Estimates for ideal, clean interfaces

CoSi2(111) on a hexagonal NbN(10-10) substrate
functional: ML-r²SCAN+rVV10
work of separation (WoS): 2.02 J m⁻²

Zn2PN3(100) on a BiTaO4(010) substrate
functional: ML-r²SCAN+rVV10
work of separation (WoS): 1.13 J m⁻²

R-3m B13C2(01-12) on Im-3m Ra(110)
functional: ML-r²SCAN+rVV10
work of separation (WoS): 2.25 J m⁻²

Al(111) on a Zr3O(10-11) substrate
functional: ML-r²SCAN+rVV10
work of separation (WoS): 2.83 J m⁻²

Pt(110) on an ErAs(100) substrate
functional: ML-r²SCAN+rVV10
work of separation (WoS): 3.38 J m⁻²

PdTe(0001) on a Na2Te(110) substrate
functional: ML-r²SCAN+rVV10
remark: this method failed a lab check: work of separation
work of separation (WoS): 0.8 J m⁻²

RuAl(100) on a Zr3O(0001) substrate
functional: ML-r²SCAN+rVV10
work of separation (WoS): 6.12 J m⁻²

P63/mmc Co(0001) on Cmcm NaAlF4(010)
functional: ML-r²SCAN+rVV10
remark: this method failed a lab check: work of separation
work of separation (WoS): 0.31 J m⁻²

Li3P(10-10) on a PbS(111) substrate
functional: ML-r²SCAN+rVV10
work of separation (WoS): 0.9 J m⁻²

NiSi2(111) on an Ir2P(111) substrate
functional: ML-r²SCAN+rVV10
work of separation (WoS): 3.6 J m⁻²

TiSe(10-10) on a SrCN2(11-20) substrate
functional: ML-r²SCAN+rVV10
remark: this method failed a lab check: work of separation
work of separation (WoS): 0.54 J m⁻²

CoSn(0001) on a HfRu(110) substrate
functional: ML-r²SCAN+rVV10
work of separation (WoS): 4.35 J m⁻²

Pnma TiSi(001) on Fd-3m C(110)
functional: ML-r²SCAN+rVV10
remark: this method failed a lab check: work of separation
work of separation (WoS): 3.52 J m⁻²

Mo2N(101) on a RbO(001) substrate
functional: ML-r²SCAN+rVV10
remark: this method failed a lab check: work of separation
work of separation (WoS): 0.4 J m⁻²

MnGa(001) on a NaBr(100) substrate
functional: ML-r²SCAN+rVV10
remark: this method failed a lab check: work of separation
work of separation (WoS): 0.37 J m⁻²

Pd(111) on a Be(0001) substrate
functional: ML-r²SCAN+rVV10
work of separation (WoS): 4.66 J m⁻²

W2C(010) on an Ag3PO4(110) substrate
functional: ML-r²SCAN+rVV10
remark: this method failed a lab check: work of separation
work of separation (WoS): 2.63 J m⁻²

Pm-3m YPt3(110) on P-3m1 Pr2O2S(0001)
functional: ML-r²SCAN+rVV10
remark: this method failed a lab check: work of separation
work of separation (WoS): 1.66 J m⁻²

Ti(0001) on WO3(010) (monoclinic tungsten trioxide structure)
functional: ML-r²SCAN+rVV10
remark: this method failed a lab check: a work of adhesion's change between two substrates
interfacial cleavage energy: 3.9 J m⁻²

Fm-3m Ca(110) on P63/mmc Ru(10-10)
functional: ML-r²SCAN+rVV10
work of separation (WoS): 2.83 J m⁻²

CuAu(101)/MoSi2(101) (molybdenum disilicide type) stack
functional: ML-r²SCAN+rVV10
remark: this method has passed no lab check, and failed one on pairs that react
interfacial cleavage energy: 2.94 J m⁻²

NiAs(10-10) on an Ag3PO4(110) substrate
functional: ML-r²SCAN+rVV10
remark: this method failed a lab check: work of separation
work of separation (WoS): 1.15 J m⁻²

CaAl4O7(110) on a GaAs(100) substrate
functional: ML-r²SCAN+rVV10
work of separation (WoS): 1.16 J m⁻²

Ni3C(01-12) on a PtS(110) substrate
functional: ML-r²SCAN+rVV10
remark: this method failed a lab check: work of separation
work of separation (WoS): 2.84 J m⁻²

P63/mmc Ta2AlC(0001) on Pm-3m LaZn(111)
functional: ML-r²SCAN+rVV10
work of separation (WoS): 3.22 J m⁻²

I-42m V3S(100) on Im-3m W(100)
functional: ML-r²SCAN+rVV10
work of separation (WoS): 5.56 J m⁻²

I4/mcm CoSn2(110) on P63/mcm Nb5N6(0001)
functional: ML-r²SCAN+rVV10
work of separation (WoS): 2.64 J m⁻²

Bi(01-12) on a VTc(100) substrate
functional: ML-r²SCAN+rVV10
work of separation (WoS): 3.05 J m⁻²

TbZn(110) on an AlNbO4(001) substrate
functional: ML-r²SCAN+rVV10
remark: this method failed a lab check: work of separation
work of separation (WoS): 1.34 J m⁻²

ZnO(10-10) on a CaMg2N2(10-11) substrate
functional: ML-r²SCAN+rVV10
work of separation (WoS): 1.41 J m⁻²

MgO2H2(0001) on a KLaTe2(0001) substrate
functional: ML-r²SCAN+rVV10
work of separation (WoS): 0.4 J m⁻²

P213 RhSi(111) on P-3m1 HfTe2(0001)
functional: ML-r²SCAN+rVV10
work of separation (WoS): 1.45 J m⁻²